Estimates, from a fitted model

ML-estimated zero-frequency dielectric constant:
Sr<sub>4</sub>YB<sub>3</sub>O<sub>10</sub> is 10.5
Ba<sub>4</sub>SrNb<sub>4</sub>O<sub>15</sub> is 53
Fe<sub>2</sub>MoS<sub>5</sub> is 13.4
MgPdSeO<sub>6</sub> is 9.8
CaYYbO<sub>4</sub> is 19.4
CsSrVS4 is 10.1
Pr<sub>2</sub>FeRhO<sub>6</sub> is 21.4
Ba<sub>3</sub>LiNbO<sub>6</sub> [R-3c] is 24.0
Sr<sub>3</sub>Nb<sub>2</sub>NiS<sub>9</sub> is 23.4
Ba<sub>0.38</sub>Sr<sub>0.62</sub>TiO<sub>3</sub> is 642
Ca<sub>5</sub>Sb<sub>4</sub>O<sub>15</sub> is 15.6
Be<sub>0.98</sub>Zn<sub>0.02</sub>As<sub>2</sub> is 12.1
Li<sub>3</sub>TaP<sub>2</sub>O<sub>9</sub> is 10.1
Ru<sub>2</sub>Bi<sub>2</sub>S<sub>7</sub> is 30.1
Kr<sub>0.97</sub>Nb<sub>0.03</sub> [P6<sub>3</sub>/mmc] is 2.17
Tm<sub>2</sub>TeO<sub>2</sub> is 19.5